# Learned estimates of DFT results for materials that may not exist (not simulated directly)

According to ML-DFT (r2SCAN), the Mg-Ru-Sn compound Mg2Ru2Sn in P4/mbm has a Curie Weiss temperature of 186 K.
According to ML-DFT (r2SCAN), the La-Rh-In compound LaRh2In in I4/mmm has a net magnetic moment of 0.000 μB per atom.
At the ML-DFT-PBEsol level, the W-Mn-Fe compound WMn2Fe in Fm-3m shows a size of the spin polarisation at Fermi level of 38.7 %.
According to ML-r2SCAN shifted to the HSE06 gap, Co3MnSe4 (cobalt manganese selenide) in P-43m has an onset of direct absorption at 10 per μm of 2.11 eV.
At the ML-DFT (r2SCAN) level, Li3Bi2PuS6 (lithium bismuth plutonium sulfide) in C2/m shows a largest atomic moment of 4.6 μB.
At the ML-DFT (r2SCAN) level, La3InGa3Ge2 (lanthanum indium gallium germanide) in P-62m shows a mean interband ε2 from 800 to 2500 nm of 43.0.
At the ML-DFT (r2SCAN) level, the Ba-Pd-Ga compound Ba4Pd3Ga in Pmm2 shows a sunlight absorbed by an opaque piece of 51.3 %.
At the ML-r2SCAN+U level, Mn2V2O7 (manganese pyrovanadate) in C2/m shows an electron density of states mass of 4.0 m_e.